A machine-learned model estimated all of the following values to approximate the stated functional; they are not calculations or measurements. Some random noise has been added.

The pairwise binding energy for Ge (Fd-3m) containing Ru at a site normally held by Ge and substitutional B on the Ge site as nearest neighbours (remark: all defects neutral), according to surrogate HSE06, is 0.3 eV.
When a defect pair in Si with an extra S atom between lattice sites next to a single Ni interstitial is treated with surrogate HSE06, the neutral-pair binding energy is 1.1 eV.
Going by surrogate HSE06, the trapping energy (energy released when the neutral cluster binds one more neutral interstitial) for a single H interstitial added to the B3V cluster in Ge (Fd-3m) should be 2.9 eV.
The surrogate HSE06 result for the binding energy of a defect pair in Si with a single B interstitial next to one Zn atom in an interstitial position (remark: all defects neutral) is 1.9 eV.
Within the surrogate HSE06 approximation, the trapping energy (energy released when the neutral cluster binds one more neutral interstitial) for one F atom in an interstitial position added to a dopant-vacancy complex of composition Ga3V in germanium takes the value 2.98 eV.
The association energy (energy released on pairing, with all species neutral) that surrogate HSE06 assigns to a pair of adjacent defects in silicon comprising the Co interstitial and S at a site normally held by Si is 1.4 eV.
We report the surrogate HSE06 binding energy of the added interstitial for the complex formed when the Pd_i defect joins a vacancy whose nearest neighbours include four As in Si (Fd-3m) (remark: all defects neutral) as 2.1 eV.
The value we adopt for the surrogate HSE06 pairwise binding energy of one Pd atom in an interstitial position next to the Be_Si substitutional defect in Si (remark: all defects neutral) is 2.2 eV.
Surrogate HSE06 | the Sn-on-Si substitution paired with one Mg atom in place of a host Si atom at nearest-neighbour distance in SiGe | binding energy (energy released when two neutral defects form a neutral pair) | 0.33 eV
Note on the first-neighbour pair formed by interstitial O and Pd at a site normally held by Ge in SiGe (F-43m) (remark: all defects neutral): binding energy with surrogate HSE06 is 0.46 eV.
When SiGe containing B substituting for Ge and the Pt_Ge substitutional defect as nearest neighbours (remark: all defects neutral) is treated with surrogate HSE06, the defect-pair binding energy is -0.46 eV.
The surrogate HSE06 functional places the trapping energy (energy released when the neutral cluster binds one more neutral interstitial) for the B interstitial trapped by the dopant-decorated vacancy S3V in silicon at 1.4 eV.
Within surrogate HSE06, the binding energy for the nearest-neighbour pair of an interstitial Al atom and Na on the Ge sublattice in germanium (remark: all defects neutral) comes to 4.1 eV.
Going by surrogate HSE06, the capture energy (drop in energy on adding one neutral interstitial to the neutral cluster) for the complex formed when a single Mn interstitial joins the vacancy-centred Be3V cluster in silicon should be 2.0 eV.
Checked the surrogate HSE06 binding energy (drop in energy from two distant neutral defects to one neutral pair) for the C-on-Si substitution with a single Fe atom replacing Ge as its nearest neighbour in SiGe and got 0.3 eV.
Checked the surrogate HSE06 defect-defect binding energy for the nearest-neighbour pair of an extra C atom between lattice sites and Hf on a host lattice site in Si (remark: all defects neutral) and got 2.21 eV.
If surrogate HSE06 is used for a single Cd atom replacing Ge in the first coordination shell of an interstitial Al atom in SiGe (F-43m) (remark: all defects neutral), the resulting defect-pair binding energy is 1.9 eV.
The surrogate HSE06 data give the pair binding strength (energy by which the neutral pair lies below its separate neutral constituents) for a defect pair in SiGe with one Al atom in place of a host Ge atom next to interstitial Pd as 1.0 eV.
